These calculated values have been blurred a little, so none is exact

compound, symmetry, system, functional, remark, result
o-HfO2, Pca21, complex of one N atom in place of a host O atom and Sc substituting for Hf at nearest-neighbour separation, approximate HSE06, the host may rearrange around N_O–Sc_Hf(+4); N_O–Sc_Hf(+4) may not be converged, +4/+3 level relative to the VBM 0.99 eV
monoclinic ZrO2, -, nearest-neighbor pair of substitutional tantalum on the zirconium sublattice and aluminum replacing a zirconium atom, approximate HSE06, -, binding energy at E_F = the conduction band's bottom 0.05 eV
zinc-blende GaAs, -, selenium replacing an arsenic atom beside copper at a gallium site, approximate HSE06, -, Fermi-level-dependent binding energy at the conduction band's bottom 0.81 eV
β-Ga2O3, -, F on O's site next to S on O's site, approximate HSE06, the host may rearrange around F_O–S_O(+5); F_O–S_O(+5) may not be converged; S_O(+4) may not be converged; the host may rearrange around S_O(+4), complex binding energy with E_F at the host's own trapped hole's level -0.59 eV
4H-SiC, P63mc, C_i-F_i complex, approximate HSE06, -, binding energy of the complex formed via C_i(-2) + F_i(-1) → C_i–F_i(-3) 0.27 eV
wurtzite ZnO, -, N on the O site beside an Al atom occupying a Zn site, approximate HSE06, -, charge-conserving binding energy for Al_Zn(+1) + N_O(-1) → Al_Zn–N_O(0) 1.04 eV
Si2N2O, Cmc21, "He interstitial [0], orthorhombic", approximate HSE06, -, hopping barrier for long-range diffusion (along [0 0 1]) 0.3 eV
α-Al2O3, R-3c, complex of Cl occupying one O site and a vacant Al site at nearest-neighbour separation, approximate HSE06, Cl_O–v_Al(+2) can rearrange into a lower defect; Cl_O–v_Al can rearrange into a lower defect; the host may rearrange around v_Al(+1); v_Al can rearrange into a lower defect, defect-pair binding energy for Cl_O(+1) + v_Al(+1) → Cl_O–v_Al(+2) 2.34 eV
AlAs, F-43m, "+2 state of Ta(i), zinc-blende, unpaired electrons: 3", approximate r2SCAN, "If the spin changes on the way, to 1 unpaired electrons, the barrier in r2SCAN could be as low as 2.27 eV; If the spin changes on the way, to 1 unpaired electrons, the barrier in HSE06 could be as low as 2.34 eV", migration enthalpy (in all three dimensions) 2.4 eV
zircon-type HfSiO4, -, Al_Si-V_O pair, approximate HSE06, -, binding energy (positive if they attract) (between neutral defects) 2.59 eV
TiO2, -, "Au on interstitial sites carrying total charge +3, anatase", approximate r2SCAN, -, migration enthalpy (in all three dimensions) 2.24 eV
α-quartz SiO2, -, germanium on the silicon site beside boron substituting for silicon, approximate HSE06, -, ε(+1/0) referenced to the valence band edge 0.08 eV